- LiSbS2 (C2/c), neutral Sb vacancy, Sb-rich: ML-r2SCAN+rVV10 formation energy 1.81 eV
- In₂Cd₂Se₅ (P2₁), neutral selenium monovacancy (V_Se), selenium-rich environment: ML-r2SCAN+rVV10 formation energy 1.99 eV
- Mn₂Co₂Ca₃ (Immm), neutral manganese monovacancy (V_Mn), manganese-rich environment: ML-DFT (r2SCAN) formation energy 0.88 eV
- AgB₂Pd₂Pt (Pmn2₁), neutral platinum monovacancy (V_Pt), platinum-rich environment: ML-DFT (r2SCAN) formation energy 2.08 eV
- Mo₃Na₂Sb₄ (P1̄), neutral antimony monovacancy (V_Sb), antimony-rich environment: ML-r2SCANh formation energy 2.14 eV
- Bi4Sb2S3 (R-3m), neutral Bi vacancy, Bi-rich: ML-r2SCAN+rVV10 formation energy 0.99 eV
- molybdenum trioxide (MoO₃) (P4/ncc), neutral oxygen monovacancy (V_O), oxygen-rich environment: ML-DFT (r2SCAN) formation energy 2.13 eV
- Sr2Pt3Al4Si (P-4m2), neutral Sr vacancy, Sr-rich: ML-DFT (r2SCAN) formation energy 3.32 eV
- LaPdP (P63/mmc), neutral Pd vacancy, Pd-rich: ML-DFT (r2SCAN) formation energy 1.14 eV
- NbV₃Li₄O₁₂ (P2₁/c), neutral niobium monovacancy (v_Nb), niobium-rich environment: ML-DFT (r2SCAN) formation energy 14.31 eV
- PdIrSn₄CoMn₃ (I4̄2m), neutral palladium monovacancy (V_Pd), palladium-rich environment: ML-DFT (r2SCAN) formation energy 1.59 eV
- Sr2Zn(BO3)2 (C2/m), neutral O vacancy, O-rich: ML-hybrid DFT (HSE06) formation energy 5.90 eV